Estimates, from a fitted model

Columns: ML-estimated highest phonon frequency [THz]; ML-estimated atomic volume [Å^3]; ML-estimated linear thermal expansivity [ppm/K]; ML-estimated thermal conductivity k [W/mK]
Rb6ReSi12O29 = 36 14.70 12.1 2.37
FeVSO7 = 39 12.80 7.3 3.10
Ca2W3O8 = 23 12.52 7.8 6.1
YLaV2O8 = 27 13.98 4.8 5.8
Be3Sb2Na4O10 = 28 10.90 15.0 2.86
Cu2PtCl6 (Fm-3m) = 11 22.2 21.2 1.48
BrSc = 7.1 25.0 21.3 2.31
CaNiF4 (I4_1/a) = 15 12.33 14.5 3.57
MoPbW2O10 = 31 13.72 8.2 1.54
Ag2Ti(BO3)2 = 39 11.17 9.7 1.70
Ge4Sb3 = 5.9 24.7 13.6 9.5
KAgGe2 = 9.7 28.4 24.1 1.34
Cd3Ge2O6 = 22 13.44 7.6 4.69
BeHg3Te4 = 13 30.3 6.8 1.02
CsScO2 = 19 18.71 13.3 2.36
LiGaH4 = 57 11.98 32.0 3.40
Yb(NiSb3)4 = 7.0 22.6 12.7 9.4
Na2Ni1.62Co0.38TeO6 = 21 11.43 18.4 2.74
YbVZn2O6 = 26 12.18 6.9 2.73
Li9Sn2P3S14 = 18 19.72 18.0 1.17
Ho4Ti(SO)4 (C2/m) = 18 17.20 11.1 1.75
Eu2MnCoO6 = 19 11.21 10.4 2.97
SnMoO4 = 23 11.63 5.1 7.5
In0.9Bi0.1 = 3.3 26.8 26.5 22.1
Cu(HS)2 = 74 14.13 18.2 3.46
Ba2CaTeSe6 = 7.4 30.0 17.0 0.71
LaSb5S12 (R-3m) = 12 24.5 15.0 0.98
MgCrH2O5 = 70 10.92 14.8 3.19
GeTa2.8V1.2S8 = 13 18.70 10.7 1.64
CeRhSi4.9Sn0.1 = 13 17.30 10.5 7.4
Li2KFe0.99Ti0.01F6 = 19 12.62 20.9 2.45
Sn10Zn13 = 5.7 21.7 18.0 25.8